Rough figures, taken from calculations and perturbed at random.

[approximate DFT (r2SCAN)] The E(d = 3.65 Å) − E(nearest pair) for q = +2 (lowest found) for the (Ge_Ga–F_O) defect complex in monoclinic gallium sesquioxide is about -0.43 eV.
The approximate r²SCAN with hybrid band edges prediction for the conduction band step from InAs to Hf0.9Si0.1O2 of Hf0.9Si0.1O2/InAs (remark: a learned potential made the glass; this method failed its lab check) is 3.65 eV.
The approximate DFT (r2SCAN) result for the E(d = 5.31 Å) − E(nearest pair) for q = +2 (lowest found) of the (Zr_Y–Zr_Y) defect complex in cubic yttrium sesquioxide (Ia-3, no. 206) is about -0.06 eV.
The value we adopt for the approximate DFT (r2SCAN) segregation energy E_seg from the Si0.5Ge0.5 interior of F_i at the Si0.5Ge0.5/Si(111) heterointerface (incorporated dose: 1.95x10^14 at/cm2) (remark: the alloy is an ordered stand-in) is about 0.01 eV.
The approximate hybrid DFT (HSE06) number for the metastable donor level (+/0) below Ec of the point defect Si_Al in corundum (aluminum(III) oxide) is about 0.59 eV.
For the energy of segregation from the silicon interior to the interface of the Si/Si0.75Ge0.25(001) heterostructure with Sb replacing an interfacial Ge or Si atom (incorporated dose: 1.66x10^14 at/cm2) (remark: the alloy is an ordered stand-in), approximate DFT (r2SCAN) yields about 0.03 eV.
We report the approximate hybrid DFT (HSE06) E_bind for neutral defects (positive if bound) for Li on Mg's site next to Ti on Mg's site in MgO (Fm-3m) as 5.4 eV.
Here the work of separation W_sep for P3121 GeO2(10-10) on Pca21 ZrO2(210) is given by approximate r²SCAN+rVV10 as 2.3 J/m².
Modelling the point defect P_Si in α-quartz silicon(IV) oxide with approximate DFT (r2SCAN), one finds that the metastable acceptor level (0/-) above Ev is 5.64 eV.
The approximate hybrid DFT (HSE06) data give the transition level (2+/0) below Ec for F on O's site next to F on O's site in alpha-Al2O3 (R-3c) as about 1.2 eV.
The predicted valence band step from In0.9375Ga0.0625As to GaSb for the junction between GaSb and In0.9375Ga0.0625As grown on GaSb(001), using approximate HSE06 with spin–orbit coupling, is 0.52 eV.
If you need the migration barrier height along [0 0 1] for interstitial He (He_i) diffusion in rutile germanium(IV) oxide (P4_2/mnm, no. 136, charge state 0), approximate DFT (r2SCAN) gives about 0.29 eV.
Using approximate r²SCAN (Ansatz, unrelaxed), we find that the ΔSBH for electrons for substitutional P on Si site 8 of plane 5, with 4 Si nearest neighbors, in wide sample 1 of an amorphous Ti0.50Si0.50 contact to Si is about -0.35 eV.
For the energy of segregation from the silicon interior to the interface for F as an interstitial at the interface of Si0.75Ge0.25 on Si(110) (1.19×10¹⁴ per cm²) (remark: the alloy is an ordered stand-in), the approximate hybrid DFT (HSE06) value is 0.06 eV.
With approximate PBE0, the transition level (5+/4+) above Ev for the (N_O–La_Zr) defect complex in monoclinic zirconium(IV) oxide (remark: the host may rearrange around La_Zr–N_O(+5); La_Zr–N_O(+5) may not be converged; the host may rearrange around La_Zr–N_O(+4)) is about 1.41 eV.
